Estimates, from a fitted model

Columns: ML-estimated atomic volume Ω [Å³]; ML-estimated thermal conductivity [W/(m K)]
YInNiO4 = 12.26, 4.3
ReH4C3Br4O2 (Pbcn) = 17.50, 1.6
Fe4LaO12Sc3 (C2/c) = 11.19, 4.5
Gd6Ga2W3O21 = 12.25, 2.2
K4SnGe2Se6 = 30.8, 0.59
CsKMnC4S4 = 23.6, 1.6
K8Ti6Se29 = 27.5, 0.9
SrScFeTiO6 = 11.44, 3.0
ytterbium selenite fluoride (Yb(SeO3)F) = 13.50, 2.5
Cu5Ge4H2O14 = 11.29, 4.0
CsTmSnI6 = 45.7, 0.33
NaMg3YbS5O20 = 12.34, 3.1
K0.6Rb0.4Na2CuO2 = 17.54, 1.2
SiAs2O7 = 11.67, 9
Ag9ScW6O24 = 13.82, 0.79
La7Au11Br4 = 25.1, 13
KSrY3.5Bi1.5O9 = 15.47, 1.4
Ga3Rh4Ir (Amm2) = 13.67, 21
GaNbF6 = 18.17, 1.2
Ge4K4Na2O13Zr = 15.44, 1.7
ZrB4 = 9.06, 69
ordered Ba0.25Ca0.75O = 15.69, 4.4
BaY2Sn2S7F2 = 22.8, 0.9
Cu3H9C5S2O8 = 10.73, 1.8
Tl3CClO3 = 20.6, 0.75
TiAu3 = 16.50, 22
K3Re0.9Os0.1C4N4O2 (P-1) = 19.64, 1.5
C6CoCs2LiN6 = 18.71, 1.4
H2N3Se2 = 15.01, 2.2
Rh3SiPd3 = 14.10, 27
SrLu2Se4 = 26.5, 1.8
HoOs2Ge2 = 17.42, 12